Approximate values from a learned model (not calculations).

- ScMn2Al10 [Cmcm], neutral Sc vacancy defect (Vac(Sc)), Sc-rich growth conditions: ML-DFT (r2SCAN) energy of formation 2.68 eV
- ZrNb2C3 [I4/mmm], neutral C vacancy defect (Vac(C)), C-rich growth conditions: ML-DFT (r2SCAN) energy of formation 0.13 eV
- strontium metatantalate (SrTa2O6) [Pbcn], neutral O vacancy defect (Vac(O)), O-rich growth conditions: ML-DFT (r2SCAN) energy of formation 6.30 eV
- Ca4CdO5 [I4/m], neutral O vacancy defect (Vac(O)), O-rich growth conditions: ML-DFT (r2SCAN) energy of formation 5.26 eV
- Ca2AuIn7 [P-4m2], neutral In vacancy defect (Vac(In)), In-rich growth conditions: ML-DFT (r2SCAN) energy of formation 0.24 eV
- Ag4SnSe5 [P1], neutral Se vacancy defect (Vac(Se)), Se-rich growth conditions: ML-r2SCAN+rVV10 energy of formation 0.73 eV
- Ag3SnSe4 [I-42m], neutral Ag vacancy defect (Vac(Ag)), Ag-rich growth conditions: ML-r2SCAN+rVV10 energy of formation 0.97 eV
- Ca2Ru [Fm-3m], neutral Ru vacancy defect (Vac(Ru)), Ru-rich growth conditions: ML-DFT (r2SCAN) energy of formation 0.19 eV
- Ta5B3 [I4/mcm], neutral Ta vacancy defect (Vac(Ta)), Ta-rich growth conditions: ML-DFT (r2SCAN) energy of formation 3.68 eV
- YOsO3 [Pnma], neutral O vacancy defect (Vac(O)), O-rich growth conditions: ML-DFT (r2SCAN) energy of formation 4.28 eV
- Sc2HfAs2 [P4/mbm], neutral As vacancy defect (Vac(As)), As-rich growth conditions: ML-DFT (r2SCAN) energy of formation 4.12 eV
- VCo2O6 [P42/mnm], neutral vanadium vacancy defect (Va(V)), V-rich growth conditions: ML-DFT (r2SCAN) energy of formation 11.78 eV
- La3SbSe6 [P21], neutral Se vacancy, Se-rich: ML-r2SCAN+rVV10 energy of formation 2.02 eV
- CrNi9Zn2 [P4/mmm], neutral Zn vacancy defect (Vac(Zn)), Zn-rich growth conditions: ML-DFT (r2SCAN) energy of formation 2.27 eV
- Co7Te8C [Pmm2], neutral Te vacancy defect (Vac(Te)), Te-rich growth conditions: ML-DFT (r2SCAN) energy of formation 2.03 eV
- C18H6S3 [P21], neutral S vacancy defect (Vac(S)), S-rich growth conditions: ML-DFT (r2SCAN) energy of formation 1.50 eV
- SrLaCo8Sb24 [Im-3], neutral Co vacancy defect (Vac(Co)), Co-rich growth conditions: ML-DFT (r2SCAN) energy of formation 1.35 eV
- FeNi12OsZn2 [P4/mmm], neutral Zn vacancy defect (Vac(Zn)), Zn-rich growth conditions: ML-DFT (r2SCAN) energy of formation 2.19 eV
- K2LiTaSe4 [Fddd], neutral Se vacancy, Se-rich: ML-r2SCAN+rVV10 energy of formation 3.81 eV
- NiCuSeF [P4/nmm], neutral Se vacancy defect (Vac(Se)), Se-rich growth conditions: ML-DFT (r2SCAN) energy of formation 2.23 eV
- iridium sesquiselenide (Ir2Se3) [R-3m], neutral Se vacancy defect (Vac(Se)), Se-rich growth conditions: ML-DFT (r2SCAN) energy of formation 2.67 eV
- Ti2V3W2 [R-3m], neutral vanadium vacancy defect (Va(V)), V-rich growth conditions: ML-DFT (r2SCAN) energy of formation 2.44 eV
- BaAu2Tl2 [Pnma], neutral Au vacancy defect (Vac(Au)), Au-rich growth conditions: ML-DFT (r2SCAN) energy of formation 0.66 eV
- Th9Ta3Mn3Ge15B [I-43m], neutral Mn vacancy defect (Vac(Mn)), Mn-rich growth conditions: ML-DFT (r2SCAN) energy of formation 0.91 eV
- Na3Tb2YTe6 [C2/m], neutral Tb vacancy defect (Vac(Tb)), Tb-rich growth conditions: ML-r2SCAN+rVV10 energy of formation 7.11 eV
- LaSc(BO3)2 [P21/m], neutral O vacancy defect (Vac(O)), O-rich growth conditions: ML-r2SCAN+U energy of formation 6.32 eV
- barium tetraborate (BaB4O7) [Pmn21], neutral Ba vacancy defect (Vac(Ba)), Ba-rich growth conditions: ML-DFT (r2SCAN) energy of formation 11.48 eV
- Be3WN4 [Pmn21], neutral N vacancy defect (Vac(N)), N-rich growth conditions: ML-DFT (r2SCAN) energy of formation 4.05 eV
- AlIn [Cmcm], neutral In vacancy, In-rich: ML-DFT (r2SCAN) energy of formation 0.41 eV
- ruthenium oxide (RuO2) [P42/mnm], neutral O vacancy defect (Vac(O)), O-rich growth conditions: ML-r2SCAN+U energy of formation 3.93 eV
- Cs2PbPoSe [P21/m], neutral Po vacancy defect (Vac(Po)), Po-rich growth conditions: ML-DFT (r2SCAN) energy of formation 1.93 eV
- Ti4AlC2S [P-6m2], neutral S vacancy, S-rich: ML-DFT (r2SCAN) energy of formation 4.17 eV